Machine-learning estimates, not calculations

Compound & Method & Work of separation (WoS) [J/m²] \\
\hline
Pm-3m NbRh3(100) on Im-3m K(100) & estimated r²SCAN+rVV10 & 1.37 \\
Fm-3m ScB12(111) on P63/mmc Mg(10-10) & estimated r²SCAN+rVV10 & 3.95 \\
TaB2(10-11) on a PdCoO2(01-12) substrate & estimated r²SCAN+rVV10 & 2.18 \\
NiSb2(101) on a TaRu(101) substrate & estimated r²SCAN+rVV10 & 2.81 \\